Within ML-r2SCAN, Y₃Ru₂Ga₃ (Cmcm) is found to have a modulus of elasticity in shear of 37.2 GPa.
BaTeO₃ (P2₁/m) was studied in ML-r2SCAN, where its modulus of elasticity in shear equals 22.0 GPa.